## C4F20MnN4Te2 [C2/c], neutral N vacancy, N-rich
ML-r2SCAN+rVV10 results
formation energy: 1.22 eV